* SnGeSe3 (space group C2/m, no. 12), tin vacancy (V_Sn): ML-hybrid DFT (HSE06) (remark: further charges may be stable) trap level Et − Ev (0/-1) 0.11 eV
* HfAuRh (space group P6_3/mmc, no. 194), neutral rhodium vacancy (V_Rh), rhodium chemical potential at its upper limit: ML-DFT (r2SCAN) formation energy E_f 1.67 eV
* Ni2Ge3O8 (space group R-3m, no. 166): ML-hybrid DFT (HSE06) estimated E_gap 4.36 eV
* RbCrF6 (space group R-3, no. 148): ML-DFT (r2SCAN) (remark: without LO-TO splitting) highest optical phonon frequency at Γ 676 cm⁻¹